crystal & space group & theory & surface energy [J m-2] \\
\hline
trigonal Cu$_2$YLaGe$_2$(0001) & No. 164 & ML-DFT-r2SCAN & 1.42 \\